ML-r²SCAN+rVV10 predicts that KIn2GaSb2Te2 in I-4m2 has an atomisation energy per atom of 2.95 eV/atom.
ML-r2SCAN gives K2NaRhH6 in P-3m1 an atomisation energy per atom of 2.64 eV/atom.
ML-r²SCAN+rVV10 gives Ag1 Au22 Ba14 Bi6 La14 in I213 an atomisation energy per atom of 4.23 eV/atom.
ML-r2SCAN predicts that Cu2 Na3 in P2/c has an atomisation energy per atom of 2.04 eV/atom.
ML-r2SCAN gives B7 Pd1 Sn2 V2 W2 in Cmc21 an atomisation energy per atom of 5.99 eV/atom.
ML-r2SCAN gives Hf2 Mn3 Sc3 in F-43m an atomisation energy per atom of 4.32 eV/atom.
ML-r2SCAN predicts that ordered Zr0.5Ti1.5P3Pd3 in Pnma has an atomisation energy per atom of 4.96 eV/atom.
ML-r2SCAN gives Ba1 Fe3 Rh1 in Cmcm an atomisation energy per atom of 4.14 eV/atom.
ML-r²SCAN+rVV10 gives RuIrNbSe6 in Cm an atomisation energy per atom of 4.77 eV/atom.
ML-r2SCAN predicts that Cr1 Mo2 N6 in Pm has an atomisation energy per atom of 5.15 eV/atom.
ML-r2SCAN predicts that C2 Ga1 P1 V4 in P-6m2 has an atomisation energy per atom of 5.73 eV/atom.
ML-r2SCAN gives Bi4 Po1 Rh2 Sc9 in Cmme an atomisation energy per atom of 4.46 eV/atom.
ML-r2SCAN gives BaSr2YNi in R-3c an atomisation energy per atom of 2.84 eV/atom.
ML-r2SCAN predicts that Zr3ScCd in Cmmm has an atomisation energy per atom of 4.50 eV/atom.
ML-r2SCAN gives Br2 Cd1 Cl1 Fr1 in P4/mmm an atomisation energy per atom of 2.73 eV/atom.
ML-r2SCAN gives FeCoCl2 in I-4m2 an atomisation energy per atom of 3.58 eV/atom.
ML-r2SCAN predicts that Ni3 S2 Sc4 in C2/m has an atomisation energy per atom of 5.05 eV/atom.
ML-r²SCAN+rVV10 gives As1 Cs2 S3 Tl1 in Pnma an atomisation energy per atom of 3.22 eV/atom.
ML-r2SCAN predicts that Ag2 F3 in R-3c has an atomisation energy per atom of 2.91 eV/atom.
ML-r²SCAN+rVV10 gives La7 N2 O25 Rb7 Zr7 in P-1 an atomisation energy per atom of 6.43 eV/atom.
ML-r2SCAN predicts that Ca1 Ge1 O6 Ti2 in Amm2 has an atomisation energy per atom of 6.17 eV/atom.
ML-r2SCAN gives Rb3Zr2Tl3Ag4F18 in P-1 an atomisation energy per atom of 4.26 eV/atom.
ML-r²SCAN+rVV10 predicts that Au1 Ni4 in P4/mmm has an atomisation energy per atom of 4.56 eV/atom.
ML-r²SCAN+rVV10 predicts that GeZnNiPtS4 in Pm has an atomisation energy per atom of 4.14 eV/atom.
ML-r²SCAN+rVV10 predicts that Cu1 F6 H28 I6 Si18 in P-1 has an atomisation energy per atom of 3.33 eV/atom.
ML-r2SCAN predicts that F6 K3 Pd1 in P21/c has an atomisation energy per atom of 3.65 eV/atom.
ML-r2SCAN gives Al1 Co2 Ni1 in P4mm an atomisation energy per atom of 4.67 eV/atom.
ML-r²SCAN+rVV10 gives Ca2Rh3PtBi4 in P-4m2 an atomisation energy per atom of 4.26 eV/atom.
ML-r2SCAN predicts that Ga8 In3 Pd3 in Immm has an atomisation energy per atom of 3.24 eV/atom.
ML-r2SCAN gives Ca2 Cu2 Pt3 Sr1 in P1 an atomisation energy per atom of 4.53 eV/atom.
ML-r2SCAN gives Ga1 N1 Pa1 in Cmcm an atomisation energy per atom of 6.00 eV/atom.
ML-r2SCAN gives Hf2TiGe2C2 in P-3m1 an atomisation energy per atom of 6.54 eV/atom.